Machine-learning estimates, not calculations

compound & method & remark & work of separation W_sep [J m⁻²] \\
\hline
CeO₂(110)/LaTaO₄(100) junction & surrogate r²SCAN+rVV10 & - & 2.32 \\
LiPd(0001)/Hf₃Ge₂(100) junction & surrogate r²SCAN+rVV10 & - & 3.68 \\
ScNi₂(110)/Pt₂Ge₃(100) junction & surrogate r²SCAN+rVV10 & - & 3.78 \\
P6/mmm MgB2(10-10) on R-3m Pt2Te3(0001) & surrogate r²SCAN+rVV10 & - & 1.23 \\
TaN(10-10) (P-6m2)/BPO₄(100) junction & surrogate r²SCAN+rVV10 & this method failed a lab check: work of separation & 0.38 \\
P4/nmm ZrS(001) on Fm-3m TiN(100) & surrogate r²SCAN+rVV10 & - & 0.85 \\
Nb₂C(100)/Ca₂Sn(001) junction & surrogate r²SCAN+rVV10 & this method failed a lab check: work of separation & 1.95 \\
LaCd(110)/SrCN₂(01-12) junction & surrogate r²SCAN+rVV10 & this method failed a lab check: work of separation & 1.18 \\
Pmmn Cu3Sn(100) on Pm-3m MgAu(111) & surrogate r²SCAN+rVV10 & - & 1.83 \\
Pm-3m NdCd(111) on I4/mmm MoSi2(001) & surrogate r²SCAN+rVV10 & - & 2.7 \\
Cr₂AlC(0001)/VH₂(111) junction & surrogate r²SCAN+rVV10 & - & 4.46 \\
I4/mmm TiAl3(101) on P-3m1 AgScSe2(10-12) & surrogate r²SCAN+rVV10 & this method failed a lab check: work of separation & 1.74 \\
Ru(0001)/Mo₃Ge(111) junction & surrogate r²SCAN+rVV10 & - & 4.68 \\
Pm-3m VIr3(110) on P63/mmc Nb2GaC(10-10) & surrogate r²SCAN+rVV10 & - & 3.26 \\
Sr(111) on TiC(001) (rock salt structure) & surrogate r²SCAN+rVV10 & this method has passed no lab check, and failed one on pairs that react & 1.4 \\
Fm-3m Pt(100) on Pnma Sb2S3(101) & surrogate r²SCAN+rVV10 & this method failed a lab check: work of separation & 1.87 \\
P42/mnm MgF2(100) on I4/mcm KN3(112) & surrogate r²SCAN+rVV10 & - & 0.49 \\
Cmce FeSi2(010) on Pnma NdBO3(101) & surrogate r²SCAN+rVV10 & - & 0.88 \\
cubic NbN(100)/Er₂O₂Se(0001) junction & surrogate r²SCAN+rVV10 & this method failed a lab check: work of separation & 1.96 \\
Ni₃S₂(21-31)/Bi₂O₂Te(103) junction & surrogate r²SCAN+rVV10 & this method failed a lab check: work of separation & 0.59 \\
Lu(0001)/SmRh(111) junction & surrogate r²SCAN+rVV10 & - & 3.36 \\
C2/m Hf2Te(100) on R-3m Bi2Te3(0001) & surrogate r²SCAN+rVV10 & this method failed a lab check: work of separation & 0.97 \\
Pm-3m CoAl(110) on P63/mmc CuScO2(10-10) & surrogate r²SCAN+rVV10 & this method failed a lab check: work of separation & 1.22 \\
Pm-3m LaCd(100) on P6/mmm LaCu2(10-10) & surrogate r²SCAN+rVV10 & - & 2.63 \\
Ti₅Si₄(001)/Ho(10-11) junction & surrogate r²SCAN+rVV10 & - & 3.04 \\
TiTc(110)/W₂C(010) junction & surrogate r²SCAN+rVV10 & - & 5.27 \\
VTc(110)/Sb(0001) junction & surrogate r²SCAN+rVV10 & - & 1.91 \\
P-6m2 LiPd(10-11) on Fm-3m BaO(100) & surrogate r²SCAN+rVV10 & this method failed a lab check: work of separation & 1.1 \\
LaSn₃(110)/ErMg(110) junction & surrogate r²SCAN+rVV10 & - & 2.11 \\
TbTe(100)/CuSbS₂(001) junction & surrogate r²SCAN+rVV10 & this method failed a lab check: work of separation & 1.16 \\
NiAl(110)/KMgH₃(110) junction & surrogate r²SCAN+rVV10 & this method failed a lab check: work of separation & 1.31 \\
Sc(0001)–AlN(10−10) (wurtzite type) interface & surrogate r²SCAN+rVV10 & this method failed its lab check & 2.8 \\